Neural-network predictions for known or invented materials.

## Rb2Li2ThCd6S2O8 (#12)
ML-r²SCAN shifted to the HSE06 gap results
estimated energy difference ΔE (absorption onset minus band gap): 0.221 eV

## B4Ru3F20 (#14)
ML-r²SCAN+rVV10 shifted to the HSE06 gap results
estimated energy difference ΔE (absorption onset minus band gap): 0.011 eV

## NaSrBS3 (Pnma)
ML-r²SCAN shifted to the HSE06 gap results
estimated energy difference ΔE (absorption onset minus band gap): 0.353 eV

## NaPTeO5 (#2)
ML-r²SCAN shifted to the HSE06 gap results
estimated energy difference ΔE (absorption onset minus band gap): 0.159 eV

## HgAs3NH4Cl2 (#2)
ML-r²SCAN+rVV10 shifted to the HSE06 gap results
estimated energy difference ΔE (absorption onset minus band gap): 0.249 eV

## Ge3(PO4)F3 (#146)
ML-r²SCAN shifted to the HSE06 gap results
estimated energy difference ΔE (absorption onset minus band gap): 0.082 eV

## Cs2K4Ti18O39 (#225)
ML-r²SCAN shifted to the HSE06 gap results
estimated energy difference ΔE (absorption onset minus band gap): 0.175 eV

## Cs5AuI4 (#12)
ML-r²SCAN+rVV10 shifted to the HSE06 gap results
estimated energy difference ΔE (absorption onset minus band gap): 0.019 eV